Rough figures, taken from calculations and perturbed at random

| Crystal | Symmetry | System | Method | Remark | Result |
|---|---|---|---|---|---|
| C | Fd-3m | Cl atom at an interstitial site, q = +1, diamond-cubic | approximate HSE06 | - | diffusion barrier (in all three dimensions) 1.34 eV |
| SiC | P63mc | mobile interstitial Hf in the +4 charge state, 4H | approximate r2SCAN | - | rate-limiting migration barrier (within the (0 0 1) plane) 1.99 eV |
| ZnTe | - | substitutional Al on the Zn sublattice diffusing with a Zn vacancy, q = -1, zinc-blende | approximate HSE06 | - | migration barrier (in all three dimensions) 1.27 eV |
| GeO2 | - | vacancy-mediated Ta_Ge (V_Ge partner) carrying total charge -3, rutile | approximate HSE06 | - | migration barrier (along [0 0 1]) 4.14 eV |
| SiGe, ordered as zinc blende (the real alloy is random) | - | Ru interstitial, q = 0, unpaired electrons: 2 | approximate r2SCAN | The search reached its limit of time before it had tried every likely hop, so a lower path is likelier than usual | rate-limiting migration barrier (in all three dimensions) 0.77 eV |
| monoclinic ZrO2 | - | W_i carrying total charge +2 | approximate HSE06 | - | activation energy for migration (along [1 0 1]) 3.45 eV |
| BAs | - | Ta interstitial with charge +1, zinc-blende | approximate r2SCAN | - | kinetic barrier to long-range diffusion (in all three dimensions) 3.31 eV |
| Ag | Fm-3m | Nb migration by the vacancy mechanism, fcc, on Ag's site, paired with a vacancy of Ag | approximate r2SCAN | - | activation energy for migration (in all three dimensions) 0.67 eV |
| SnO | - | diffusing Zr interstitials, q = +2, tetragonal | approximate r2SCAN | In r2SCAN a form with the displaced host atom further from the guest, or the host further rearranged, lies up to 0.6 eV below the lowest compact form; The lowest form's or the saddle's largest moves, in the smaller cell and then in HSE06, add up to over 0.8 Å, so HSE06's value is less sure | kinetic barrier to long-range diffusion (within the (0 0 1) plane) 2.12 eV |
| BeO | - | interstitially diffusing Cl with charge -1, wurtzite | approximate HSE06 | - | migration energy (in all three dimensions) 2.25 eV |
| HfO2 | - | -1 state of the F interstitial, monoclinic | approximate r2SCAN | - | activation energy for migration (within the (1 0 0) plane) 1.77 eV |
| Ge | Fd-3m | migration of interstitial H, diamond-cubic, charge -1 | approximate HSE06 | - | kinetic barrier to long-range diffusion (in all three dimensions) 0.24 eV |